Machine-learning estimates, not calculations

compound, case, theory, remark, transition level for -1/-2 relative to the VBM [eV]
polar orthorhombic HfO2, Cu on Hf's site next to interstitial Li, estimated HSE06, shallow levels aren't counted, 2.53